Machine-learning estimates, not calculations

ML-r2SCAN+rVV10 run on P-6m2 WC(10-11) on Cmcm ZrGe2(001) finished: work of interfacial separation = 3.5 J/m^2
ML-r2SCAN+rVV10 run on SnTe (111) (Fm-3m) covered by Ti5Al2C3 (0001) (R-3m) (remark: this method failed a lab check: work of separation) finished: work of interfacial separation = 2.9 J/m^2
ML-r2SCAN+rVV10 run on PaAs (100) (Fm-3m) covered by ScGe (001) (Cmcm) finished: work of interfacial separation = 1.6 J/m^2
ML-r2SCAN+rVV10 run on BaAgP (0001) (P6_3/mmc) covered by KDyS2 (0001) (R-3m) finished: work of interfacial separation = 1 J/m^2
ML-r2SCAN+rVV10 run on Fm-3m Cu(110) on Pm-3m CuAu3(100) finished: work of interfacial separation = 3.2 J/m^2
ML-r2SCAN+rVV10 run on P4/nmm Ta2Se(001) on I4/mmm Li2CN2(101) (remark: this method failed a lab check: work of separation) finished: work of interfacial separation = 0.3 J/m^2
ML-r2SCAN+rVV10 run on YN (100) (Fm-3m) covered by TiO2 (112) (I4_1/amd) finished: work of interfacial separation = 0.9 J/m^2
ML-r2SCAN+rVV10 run on Mo (110) (Im-3m) covered by Ti2Se (100) (Pnnm) finished: work of interfacial separation = 3.9 J/m^2
ML-r2SCAN+rVV10 run on YOF (0001) (R-3m) covered by SrCaSi (100) (Pnma) finished: work of interfacial separation = 0.5 J/m^2
ML-r2SCAN+rVV10 run on YZn (110) (Pm-3m) covered by CaTi2O4 (010) (Cmcm) finished: work of interfacial separation = 2.1 J/m^2
ML-r2SCAN+rVV10 run on Sr3P2O8 (0001) (R-3m) covered by Ta2N (0001) (P-31m) (remark: this method failed a lab check: work of separation) finished: work of interfacial separation = 0.9 J/m^2
ML-r2SCAN+rVV10 run on PbCl2 (001) (Pnma) covered by Ti3Al (10-10) (P6_3/mmc) (remark: this method failed a lab check: work of separation) finished: work of interfacial separation = 1.8 J/m^2